Surrogate-model predictions

1. α-quartz SiO2, complex of Te substituting for O and a vacancy on the Si site: ML-estimated HSE06 reaction energy gain for Te_O(+2) + v_Si(0) → Te_O–v_Si(+2) 10.4 eV
2. HfSiO4 [I41/amd], interstitial ruthenium diffusion, zircon-type, charge +4: surrogate HSE06 rate-limiting migration barrier 1.57 eV
3. zinc-blende GaAs, Hf interstitial, q = +1: ML-estimated r2SCAN migration barrier 1.97 eV
4. monoclinic ZrO2, complex of an As_Zr substitution and a Be_i interstitial: ML-HSE06 (remark: shallow levels aren't counted) CBM-referenced depth of ε(+1/-1) 1.24 eV
5. wurtzite GaN [P63mc], Mn-on-Ga substitution with Na at a site normally held by Ga as its nearest neighbour: ML-estimated HSE06 (remark: shallow levels aren't counted) +1/0 charge-state transition energy above the VBM 0.38 eV
6. hexagonal La2O3 [P-3m1], nearest-neighbour pair of the Si_La substitutional defect and one I atom in place of a host O atom: ML-predicted HSE06 (remark: shallow levels aren't counted) +4/+2 charge-state transition energy above the VBM 0.85 eV
7. monoclinic HfO2, As substituting for O immediately neighbouring the K_i defect: ML-predicted HSE06 binding energy associated with As_O(+1) + K_i(+1) → As_O–K_i(+2) 0.16 eV
8. β-Ga2O3, Be on Ga's site next to interstitial O: surrogate HSE06 binding energy (attraction positive) for Be_Ga(-1) + O_i(0) → Be_Ga–O_i(-1) 0.56 eV
9. rutile GeO2, Br on interstitial sites, q = +3: ML-HSE06 diffusion barrier 1.25 eV
10. 3C-SiC, Ba_Si-P_Si pair: ML-predicted HSE06 defect-pair binding energy for Ba_Si(+1) + P_Si(+1) → Ba_Si–P_Si(+2) 0.07 eV
11. Si3N4 [P63/m], migration of interstitial gold, β-phase, charge 0: ML-predicted r2SCAN hopping barrier for long-range diffusion 0.24 eV
12. diamond-cubic Ge [Fd-3m], substitutional Te on the Ge sublattice next to an O interstitial: estimated HSE06 complex binding energy with E_F at mid-gap 0.11 eV